* InIr (310) surface [Pm-3m]: ML-r²SCAN work function 4.49 eV
* Os8O [Fmmm], (010) surface: ML-r²SCAN work function 5.36 eV
* Cu2La14P6S7 (010) surface [P-1]: ML-r²SCAN work function 2.56 eV
* Al13Ti5Sc2 (101) surface [P4/mmm]: ML-r²SCAN work function 4.25 eV
* Au7RhCu7Al5Y (051) surface [Imm2]: ML-r²SCAN work function 4.45 eV
* Mg10Ag2Ge2Au11 (001) surface [P4/mmm]: ML-r²SCAN work function 4.58 eV
* Pd3OsAu (11-20) surface [P-3m1]: ML-r²SCAN work function 5.13 eV
* Sn2Rh3Nb (011) surface [Imma]: ML-r²SCAN work function 4.54 eV